Estimated by a model fitted to DFT

At the ML-DFT-HSE06 level, diffusion of interstitial lutetium in tetragonal ZrO$_{2}$ (charge state +3) shows a migration barrier of 2.33 eV. According to surrogate DFT-HSE06, diffusion of interstitial indium in 3C-SiC (charge state +1) has a migration barrier of 2.38 eV. At the ML-DFT-HSE06 level, Y migration by the interstitial mechanism in Sc2O3 (Ia-3) (bixbyite, charge +3) shows a migration barrier of 2 eV. At the ML-predicted DFT-r2SCAN level, the selenium–vacancy pair moving on the rhodium sublattice in fcc Rh shows a migration barrier of 1.51 eV. According to surrogate DFT-r2SCAN, Sc migration by the interstitial mechanism in LaAlO3 (R-3c) (rhombohedral, charge +3) has a migration barrier of 1.6 eV. According to ML-DFT-HSE06, diffusion of interstitial indium in zinc-blende ZnTe (charge state +3) has a migration barrier of 1.12 eV. At the ML-estimated DFT-r2SCAN level, diffusion of interstitial molybdenum in garnet Y$_{3}$Al$_{5}$O$_{12}$ (charge state +3) shows a migration barrier of 1.39 eV.